# ML estimates for real and hypothetical materials (not first-principles results)

With ML-r2SCAN with HSE06's shift, we obtain for amorphous Hf₂₃.₂Si₈.₂Zr₄.₃O₅₀.₂N₁₄.₁ (remark: a learned potential made the glass; this method failed a lab check) a predicted Tauc band gap of 4.04 eV.
With ML-r2SCAN with HSE06's shift, we obtain for amorphous Si₂₆.₂Y₁₂.₃O₄₃.₁N₁₈.₅ (remark: a learned potential made the glass; this method failed a lab check) a predicted Tauc band gap of 4.96 eV.
With ML-r2SCAN with HSE06's shift, we obtain for amorphous zirconium aluminum lutetium oxide (Zr₀.₇₅Al₀.₁₄Lu₀.₁₁O₁.₈₇₅) (remark: a learned potential made the glass; this method failed a lab check) a predicted Tauc band gap of 5.18 eV.
With ML-r2SCAN with HSE06's shift, we obtain for amorphous lanthanum tantalum oxide (La₀.₇₄Ta₀.₂₆O₁.₇₆) (remark: a learned potential made the glass; this method failed a lab check) a predicted Tauc band gap of 5.09 eV.
Calculations on amorphous Si₂₈.₇Ba₁₃.₅O₃₁.₂N₂₆.₆ with ML-r2SCAN with HSE06's shift (remark: a learned potential made the glass; this method failed a lab check) yield a predicted Tauc band gap of 4.44 eV.
Calculations on amorphous B29Hf53Se18 with ML-r2SCAN with HSE06's shift (remark: a learned potential made the glass; this method failed a lab check) yield a predicted Tauc band gap of 2.78 eV.
With ML-r2SCAN with HSE06's shift, we obtain for amorphous yttrium aluminum silicon oxide (Y₀.₅₁Al₀.₂₈Si₀.₂₁O₁.₆₀₅) (remark: a learned potential made the glass; this method failed a lab check) a predicted Tauc band gap of 5.93 eV.
Calculations on amorphous Si₂₀.₆Ca₁₉.₈O₅₆.₆N₃ with ML-r2SCAN with HSE06's shift (remark: a learned potential made the glass; this method failed a lab check) yield a predicted Tauc band gap of 5.92 eV.
Calculations on amorphous Ga31Y4Te65 with ML-r2SCAN with HSE06's shift (remark: a learned potential made the glass; this method failed a lab check) yield a predicted Tauc band gap of 0.91 eV.
With ML-r2SCAN with HSE06's shift, we obtain for amorphous aluminum lanthanum silicon oxide (Al₀.₃₈La₀.₃₂Si₀.₃O₁.₆₅) (remark: a learned potential made the glass; this method failed a lab check) a predicted Tauc band gap of 6.30 eV.
Calculations on amorphous (Ti₀.₅Si₀.₂₆Hf₀.₂₄)O₂ with ML-r2SCAN with HSE06's shift (remark: a learned potential made the glass; this method failed a lab check) yield a predicted Tauc band gap of 4.30 eV.
Calculations on amorphous Al₂₈.₉Hf₇.₉Sr₄.₅O₄₈.₇N₁₀ with ML-r2SCAN with HSE06's shift (remark: a learned potential made the glass; this method failed a lab check) yield a predicted Tauc band gap of 4.68 eV.